CuAg$_2$BaF$_6$ (#14)
functional: ML-r2SCAN shifted to the HSE06 gap
optical absorption edge at 10 μm⁻¹ (direct transitions only): 5.52 eV

CuKO$_2$ (#63)
functional: ML-r2SCAN shifted to the HSE06 gap
n at 589 nm: 1.98